Estimates for ideal, clean interfaces

film of TmIn3(110) (Pm-3m) on BP(110) (F-43m) / ML-estimated r²SCAN+rVV10 (remark: this method failed a lab check: work of separation) / work of separation: 2.14 J/m²
film of V3B2(100) (P4/mbm) on Pt2Te3(0001) (R-3m) / ML-estimated r²SCAN+rVV10 / work of separation: 1.93 J/m²
film of PdCoO2(0001) (R-3m) on RbAu(110) (Pm-3m) / ML-estimated r²SCAN+rVV10 (remark: this method failed a lab check: work of separation) / work of separation: 1.74 J/m²
P-3m1 CaZn2As2(10-11) on Pna21 MgSiN2(100) / ML-estimated r²SCAN+rVV10 / work of separation: 1.08 J/m²
film of Nb3B4(001) (Immm) on Li3Sb(110) (Fm-3m) / ML-estimated r²SCAN+rVV10 (remark: this method failed a lab check: work of separation) / work of separation: 1.82 J/m²
film of HoTl(111) (Pm-3m) on Pt2Si3(0001) (P63/mmc) / ML-estimated r²SCAN+rVV10 / work of separation: 2.81 J/m²
Pm-3m SrHg(111) on Fd-3m LaRu2(111) / ML-estimated r²SCAN+rVV10 / work of separation: 2.02 J/m²
film of NiSi2(110) (Fm-3m) on CaSnF6(01-12) (R-3) / ML-estimated r²SCAN+rVV10 (remark: this method failed a lab check: work of separation) / work of separation: 0.4 J/m²
film of MoP(10-11) (P-6m2) on HfTe5(010) (Cmcm) / ML-estimated r²SCAN+rVV10 / work of separation: 0.97 J/m²
P4/mmm CuAu(110) on I4/mmm HfH2(101) / ML-estimated r²SCAN+rVV10 / work of separation: 2.52 J/m²
film of Au(100) (Fm-3m) on Ca2SiO4(100) (Pnma) / ML-estimated r²SCAN+rVV10 (remark: this method failed a lab check: work of separation) / work of separation: 0.73 J/m²
film of BaO2(110) (I4/mmm) on ThCl4(001) (I41/amd) / ML-estimated r²SCAN+rVV10 / work of separation: 0.65 J/m²